orthorhombic BaI2(001) covered by orthorhombic SrHfO3(010) | ML-r²SCAN+rVV10 (remark: this method failed a lab check) | work of separation 0.7 J/m²
SrCdHgP2O8(01-1) surface (P-1), from the bulk band edges | ML-HSE06 hybrid DFT | ionization potential 7.9 eV
Sc2SiTe5(010) surface (Imm2) | ML-r2SCAN meta-GGA | ionization potential 5.3 eV
FeSbSe (P21/c), F on Se's site | ML-r²SCAN with HSE06 band edges (remark: further charges may be stable) | transition level above valence band (+1/0) 0.4 eV
AlGaSb (Al content 87.5%)/In0.625Al0.375As0.8125Sb0.1875 interface (substrate: GaSb(001)) | ML-HSE06 + SOC (remark: this method failed a lab check) | electron barrier from the first layer into the second -0.9 eV
ThCu2Cs2S4 (C2/m) | ML-HSE06 hybrid DFT | estimated band gap 1.9 eV
ruthenium (Ru) (P6_3/mmc), dilute Ni dopant | ML-r2SCAN meta-GGA | heat of solution from its element 0.5 eV
Al0.0625Ga0.9375As0.4375Sb0.5625/InAlP (In content 56.25%) interface (substrate: GaAs0.75Sb0.25(001)) | ML-HSE06 + SOC (remark: this method failed a lab check) | electron barrier from the first layer into the second 0.0 eV
RhSmCa3O6 (R-3c), Ca vacancy hopping, ion charge: 2, path: the easiest | ML-r²SCAN on a learned potential's paths | migration barrier 1.4 eV
HfTaMoIr (F-43m) | ML-r2SCAN meta-GGA | plasma frequency 3.1 eV
SiRuIrTeSeS (P2_1) | ML-optB86b-vdW | formation energy -0.5 eV/atom
amorphous Ni–Ta–B–P alloy (45 at.% Ni, 40 at.% Ta, 9 at.% B and 6 at.% P) | ML-r2SCAN meta-GGA (remark: a learned potential made the glass; the modulus is about 15% above a fully relaxed glass's) | Young's modulus 164 GPa
a-ZrYNbOx (Zr:Y:Nb = 60:26:14) | ML-r²SCAN+rVV10 (remark: a learned potential made the glass) | Young's modulus 127 GPa
amorphous Mo–Ga–Ge alloy (46 at.% Mo, 38 at.% Ga and 16 at.% Ge) | ML-r²SCAN with HSE06's shift (remark: a learned potential made the glass; this method failed a lab check) | estimated Tauc gap 2.5 eV
cubic ZrO2(110)/hexagonal WS2(0001) interface, lattice match 2 | ML-r²SCAN+rVV10 with HSE06 band edges | valence offset (film less substrate) -1.1 eV
YB12 deposited on β-Ga2O3(-201) | ML-r2SCAN meta-GGA | interface energy -1.2 J/m²
TiPt3 deposited on SiGe(110) | ML-r²SCAN with HSE06 band edges (remark: this method failed a lab check) | electron barrier 0.8 eV
K2NHS2O7 (P2_1/c) | ML-r2SCAN meta-GGA | mean linear thermal expansion at 300 K 26 ppm/K
a-Al–Ga–Ge–Te–S (29 at.% Al, 12 at.% Ga, 18 at.% Ge, 22 at.% Te and 19 at.% S) | ML-HSE06 hybrid DFT (remark: a learned potential made the glass) | estimated gap without tail states 2.1 eV
crystalline Ta3TiN4/SiO2 | ML-r2SCAN meta-GGA (remark: a learned potential made the glass) | unrelaxed work of separation 0.4 J/m²
Cd3RbCs4F12 (Im-3m) | ML-r2SCAN meta-GGA | estimated band gap 0.0 eV
TiIr3 on ZnTe(110) | ML-r²SCAN with HSE06 band edges (remark: this method failed a lab check) | electron barrier 1.1 eV
body-centered cubic Li(110) contact to tetragonal AgGaS2(101) | ML-r²SCAN+rVV10 with HSE06 band edges (remark: this method failed a lab check) | electron barrier 0.3 eV
Cd2GeTe3(101) surface (Imm2) | ML-r2SCAN meta-GGA | adsorption energy of H by r2SCAN 0.6 eV
P0.8Pr0.2O2.3/GaN interface | ML-r²SCAN with hybrid band edges (remark: a learned potential made the glass; this method failed a lab check; 4f levels left out) | electron barrier 4.5 eV
molybdenum (Mo), dilute Si dopant | ML-r2SCAN meta-GGA | heat of solution from its element -0.5 eV
WBe3N4(010) surface (Pmn2_1) | ML-r2SCAN meta-GGA | ionization potential 6.3 eV
a-PHfSiOx (P:Hf:Si = 48:45:7) | ML-r²SCAN with HSE06's shift (remark: a learned potential made the glass; this method failed a lab check) | estimated Tauc gap 6.3 eV
amorphous Mg54Hf46 oxide | ML-r²SCAN+rVV10 (remark: a learned potential made the glass) | Young's modulus 140 GPa
NiBa2C2(0001) surface (P-3m1) | ML-RPBE | adsorption energy of N by RPBE 0.0 eV
PaAlBr8(001) surface (Pm) | ML-r²SCAN+rVV10 | ionization potential 7.6 eV
crystalline MoRu/HfSiO4, with 2 interfacial O atoms per nm² | ML-r2SCAN meta-GGA (remark: a learned potential made the glass) | unrelaxed work of separation 1.6 J/m²